## Mg2Cd2Te3Se (P-4m2), Te vacancy
ML-r2SCAN+rVV10 with HSE06 band edges results
remark: further charges may be stable
acceptor level (0/-) above Ev: 2.08 eV

## SiP2 (Pbam), C on P's site
ML-r2SCAN+rVV10 with HSE06 band edges results
remark: further charges may be stable
acceptor level (0/-) above Ev: 0.72 eV